These calculated values have been blurred a little, so none is exact.

Applied to Au_i diffusion in hexagonal BN (charge state +1), approximate DFT-HSE06 gives the energy barrier for migration within the (0 0 1) plane as about 0.0 eV.
The approximate DFT-r2SCAN value of the energy barrier for migration within the (0 0 1) plane for Si_i diffusion in bulk 2H-WS2 (charge state +2) (remark: r2SCAN's barrier changed by -0.11 eV from the smaller supercell to the larger, so it may not be converged in the cell's size) is 1.32 eV.
For the E_mig for 3D diffusion of P_i diffusion in wurtzite ZnO (charge state +5) (remark: r2SCAN's barrier changed by +0.45 eV from the smaller supercell to the larger, so it may not be converged in the cell's size; In r2SCAN another form that isn't compact lies up to 0.2 eV below the one that the barrier counts from), approximate DFT-r2SCAN yields 2.60 eV.
The value we adopt for the approximate DFT-r2SCAN energy barrier for migration within the (0 0 1) plane of K_i diffusion in bulk 2H-MoS2 (charge state +1) (remark: r2SCAN's barrier changed by -0.35 eV from the smaller supercell to the larger, so it may not be converged in the cell's size) is about 1.03 eV.
The approximate DFT-HSE06 functional places the E_mig for 3D diffusion for Co_i diffusion in 3C-SiC (charge state +1, unpaired electrons: 2) at about 1.7 eV.
Going by approximate DFT-r2SCAN, the E_mig for 3D diffusion for interstitial vanadium diffusion in ordered zinc-blende Si0.5Ge0.5 (charge state 0, unpaired electrons: 1) (remark: If the spin changes on the way, to 5 unpaired electrons, the barrier in r2SCAN could be as low as 0.89 eV; If the spin changes on the way, to 5 unpaired electrons, the barrier in HSE06 could be as low as 0.68 eV; If the spin changes on the way, to 3 unpaired electrons, the barrier in r2SCAN could be as low as 1.07 eV; If the spin changes on the way, to 3 unpaired electrons, the barrier in HSE06 could be as low as 0.86 eV) should be 1.0 eV.
